Estimates only: a machine-learned model predicted what each named method would give, and no value below is a calculation or measurement. Some random noise has been added.

Density functional theory with surrogate r2SCAN meta-GGA puts the relaxed work of separation (cost per unit area of detaching the film, with the impurity on the more favourable face) for B-ended tantalum diboride (0001) (aluminium diboride type) covered first with 5.2 atoms of carbon per square nanometre and then with aluminum(111) (remark: not checked against measurements) at 1.8 J/m2.
In surrogate r2SCAN meta-GGA, the dopant segregation energy (best interface site relative to the semiconductor interior, negative if the interface is preferred) associated with the La0.8Si0.2O1.6/silicon(001) heterointerface hosting sulfur at an interstitial site (remark: an idealized interface; a learned potential made the glass) is -4.1 eV.
Note that the surrogate r2SCAN meta-GGA separation energy per unit area (after relaxation, impurity kept on the side that minimizes the energy) for the zinc(0001)-on-yttrium fluoride (010) (β-YF3 type) interface carrying fluorine at a coverage of 0.40 ML (remark: not checked against measurements) is 0.81 J/m2.
The surrogate r2SCAN meta-GGA data give the relaxed work of separation (impurity left on the energetically preferred surface) for an interface holding 7.0 boron atoms per square nanometre between copper(111) and titanium nitride (001) (rock salt type) (remark: not checked against measurements) as 2.30 J/m2.
With exchange and correlation described by surrogate r2SCAN+rVV10, the relaxed separation energy per unit area for copper(111) bonded to B-ended zirconium diboride (0001) (aluminium diboride type) with 4.9 atoms of hydrogen per square nanometre in between (remark: this method has passed no lab check, and failed one on pairs that react) is about 2.5 J/m2.
